# A fitted model's guesses

## ordered Sc3In1.5Al0.5 (space group P2_1/m)
ML-r2SCAN results
absorption of a small sphere in water (400 to 700 nm): 17.4 μm²/μm³

## NbAu6Pt2 (space group C2/m)
ML-r2SCAN results
absorption of a small sphere in water (400 to 700 nm): 11.1 μm²/μm³